Machine-learning estimates, not calculations

Q: What does ML-r2SCAN+rVV10 give for Xe(100) deposited on BeO(10$\bar{1}$0)?
A: The work of separation is 0.17 J/m².

Q: What does ML-r2SCAN+rVV10 give for Pd(110) deposited on MgTa$_2$O$_6$(101) (remark: this method failed a lab check: work of separation)?
A: The work of separation is 1.02 J/m².

Q: What does ML-r2SCAN+rVV10 give for LaRhO$_3$(100) deposited on YScO$_3$(001)?
A: The work of separation is 3.33 J/m².

Q: What does ML-r2SCAN+rVV10 give for hexagonal C(0001) deposited on InP(111)A (remark: this method failed a lab check: work of separation)?
A: The work of separation is 0.34 J/m².